| Crystal | Space group | Theory | Result |
|---|---|---|---|
| Sr2MgHg3O6 | I-4 | ML-r2SCAN+rVV10 | elastic tensor component C$_{66}$ 17.0 GPa |
| BiPu2F11 | C2 | ML-DFT (r2SCAN) | Poisson's coefficient ν 0.322 |